# Surrogate-model predictions for materials that may not exist (not simulated directly)

Calculations on glassy Hf$_{0.42}$Zr$_{0.4}$Sc$_{0.18}$O$_{0.78}$N$_{0.75}$ with ML-r2SCAN with HSE06's shift (remark: a learned potential made the glass; this method failed a lab check) yield a predicted Tauc gap of 3.11 eV. With ML-r2SCAN with HSE06's shift, we obtain for glassy SiO$_2$-ZnO-Al$_2$O$_3$-La$_2$O$_3$ (20.2 mol% ZnO, 4.3 mol% Al$_2$O$_3$ and 2.1 mol% La$_2$O$_3$, balance SiO$_2$) (remark: a learned potential made the glass; this method failed a lab check) a predicted Tauc gap of 5.73 eV. Calculations on glassy Al$_2$O$_3$-SiO$_2$-CaO (28.6 mol% SiO$_2$ and 21.1 mol% CaO, balance Al$_2$O$_3$) with ML-r2SCAN with HSE06's shift (remark: a learned potential made the glass; this method failed a lab check) yield a predicted Tauc gap of 5.90 eV. With ML-r2SCAN with HSE06's shift, we obtain for amorphous As33Ge23Se28S16 (remark: a learned potential made the glass; this method failed a lab check) a predicted Tauc gap of 1.30 eV. Calculations on amorphous Sb35Ge9As56 with ML-r2SCAN with HSE06's shift (remark: a learned potential made the glass; this method failed a lab check) yield a predicted Tauc gap of 0.46 eV. Calculations on glassy TiO$_2$-HfO$_2$-Al$_2$O$_3$-MgO (41.3 mol% HfO$_2$, 6.3 mol% MgO and 5.8 mol% Al$_2$O$_3$, balance TiO$_2$) with ML-r2SCAN with HSE06's shift (remark: a learned potential made the glass; this method failed a lab check) yield a predicted Tauc gap of 4.23 eV. Calculations on glassy Te$_{65}$Si$_{18}$Hf$_{11}$Se$_6$ with ML-r2SCAN with HSE06's shift (remark: a learned potential made the glass; this method failed a lab check) yield a predicted Tauc gap of 1.04 eV. Calculations on glassy SiO$_2$-CaO-Al$_2$O$_3$ (32.2 mol% CaO and 14.9 mol% Al$_2$O$_3$, balance SiO$_2$) with ML-r2SCAN with HSE06's shift (remark: a learned potential made the glass; this method failed a lab check) yield a predicted Tauc gap of 6.42 eV. Calculations on glassy Si$_{0.91}$B$_{0.09}$O$_{0.78}$N$_{0.78}$ with ML-r2SCAN with HSE06's shift (remark: a learned potential made the glass; this method failed a lab check) yield a predicted Tauc gap of 5.05 eV. With ML-r2SCAN with HSE06's shift, we obtain for glassy Zr$_{0.78}$Y$_{0.22}$O$_{1.33}$N$_{0.37}$ (remark: a learned potential made the glass; this method failed a lab check) a predicted Tauc gap of 3.59 eV. With ML-r2SCAN with HSE06's shift, we obtain for glassy Y$_2$O$_3$-doped SiO$_2$ (18.3 mol% Y$_2$O$_3$) (remark: a learned potential made the glass; this method failed a lab check) a predicted Tauc gap of 6.54 eV. Calculations on amorphous Hf82Zr18 oxynitride with 28% N with ML-r2SCAN with HSE06's shift (remark: a learned potential made the glass; this method failed a lab check) yield a predicted Tauc gap of 3.60 eV. Calculations on glassy B$_2$O$_3$/SiO$_2$-doped Al$_2$O$_3$ (11.3 mol% B$_2$O$_3$ and 11.3 mol% SiO$_2$) with ML-r2SCAN with HSE06's shift (remark: a learned potential made the glass; this method failed a lab check) yield a predicted Tauc gap of 5.86 eV. Calculations on amorphous Si84Ni16 oxynitride with 5% N with ML-r2SCAN with HSE06's shift (remark: a learned potential made the glass; this method failed a lab check) yield a predicted Tauc gap of 5.42 eV. With ML-r2SCAN with HSE06's shift, we obtain for amorphous Li13Te87 (remark: a learned potential made the glass; this method failed a lab check) a predicted Tauc gap of 0.60 eV. Calculations on glassy SiO$_2$/Nb$_2$O$_5$-doped HfO$_2$ (13.8 mol% SiO$_2$ and 5.8 mol% Nb$_2$O$_5$) with ML-r2SCAN with HSE06's shift (remark: a learned potential made the glass; this method failed a lab check) yield a predicted Tauc gap of 4.53 eV. With ML-r2SCAN with HSE06's shift, we obtain for glassy Se$_{73}$Te$_{24}$In$_3$ (remark: a learned potential made the glass; this method failed a lab check) a predicted Tauc gap of 0.95 eV. With ML-r2SCAN with HSE06's shift, we obtain for amorphous Sr79Ti15Y6 oxide (remark: a learned potential made the glass; this method failed a lab check) a predicted Tauc gap of 4.27 eV. With ML-r2SCAN with HSE06's shift, we obtain for glassy Sb$_{66}$Te$_{17}$S$_9$Ge$_8$ (remark: a learned potential made the glass; this method failed a lab check) a predicted Tauc gap of 0.27 eV. With ML-r2SCAN with HSE06's shift, we obtain for glassy Ta$_2$O$_5$-PbO-Al$_2$O$_3$ (31.3 mol% Ta$_2$O$_5$ and 17.9 mol% Al$_2$O$_3$, balance PbO) (remark: a learned potential made the glass; this method failed a lab check) a predicted Tauc gap of 4.16 eV. Calculations on amorphous Si71Ca29 oxynitride with 6% N with ML-r2SCAN with HSE06's shift (remark: a learned potential made the glass; this method failed a lab check) yield a predicted Tauc gap of 6.22 eV. Calculations on glassy Al$_2$O$_3$-B$_2$O$_3$-Y$_2$O$_3$ (24 mol% B$_2$O$_3$ and 4 mol% Y$_2$O$_3$, balance Al$_2$O$_3$) with ML-r2SCAN with HSE06's shift (remark: a learned potential made the glass; this method failed a lab check) yield a predicted Tauc gap of 6.16 eV. Calculations on glassy HfO$_2$-ZrO$_2$-La$_2$O$_3$-MgO (29.8 mol% ZrO$_2$, 16.6 mol% MgO and 10.5 mol% La$_2$O$_3$, balance HfO$_2$) with ML-r2SCAN with HSE06's shift (remark: a learned potential made the glass; this method failed a lab check) yield a predicted Tauc gap of 5.37 eV. Calculations on glassy Si$_{0.51}$Al$_{0.36}$Ca$_{0.13}$O$_{0.85}$N$_{0.56}$ with ML-r2SCAN with HSE06's shift (remark: a learned potential made the glass; this method failed a lab check) yield a predicted Tauc gap of 5.19 eV. With ML-r2SCAN with HSE06's shift, we obtain for glassy La$_2$O$_3$-ZrO$_2$-SiO$_2$ (40.9 mol% ZrO$_2$ and 13.1 mol% SiO$_2$, balance La$_2$O$_3$) (remark: a learned potential made the glass; this method failed a lab check) a predicted Tauc gap of 5.26 eV. With ML-r2SCAN with HSE06's shift, we obtain for amorphous Zr72Al28 oxide (remark: a learned potential made the glass; this method failed a lab check) a predicted Tauc gap of 5.22 eV. With ML-r2SCAN with HSE06's shift, we obtain for glassy ZrO$_2$-La$_2$O$_3$-Ta$_2$O$_5$ (19.6 mol% La$_2$O$_3$ and 7 mol% Ta$_2$O$_5$, balance ZrO$_2$) (remark: a learned potential made the glass; this method failed a lab check) a predicted Tauc gap of 5.10 eV. With ML-r2SCAN with HSE06's shift, we obtain for amorphous Zr56Ge44 oxide (remark: a learned potential made the glass; this method failed a lab check) a predicted Tauc gap of 5.16 eV. With ML-r2SCAN with HSE06's shift, we obtain for glassy Al$_2$O$_3$-Na$_2$O-SiO$_2$-MgO (24.3 mol% Al$_2$O$_3$, 22.8 mol% Na$_2$O and 19.1 mol% MgO, balance SiO$_2$) (remark: a learned potential made the glass; this method failed a lab check) a predicted Tauc gap of 5.31 eV. With ML-r2SCAN with HSE06's shift, we obtain for amorphous Hf92Al8 oxynitride with 32% N (remark: a learned potential made the glass; this method failed a lab check) a predicted Tauc gap of 3.64 eV. Calculations on amorphous Zn48Si36Hf12B4 oxide with ML-r2SCAN with HSE06's shift (remark: a learned potential made the glass; this method failed a lab check) yield a predicted Tauc gap of 4.42 eV. Calculations on glassy Si$_{0.76}$Mg$_{0.24}$O$_{1.51}$N$_{0.17}$ with ML-r2SCAN with HSE06's shift (remark: a learned potential made the glass; this method failed a lab check) yield a predicted Tauc gap of 6.04 eV.